| Compound | Functional | Remark | Interface separation energy [J m-2] |
|---|---|---|---|
| P-6m2 TaN(11-20) on Fm-3m KCl(100) | ML-r2SCAN+rVV10 | this method failed a lab check | 0.7 |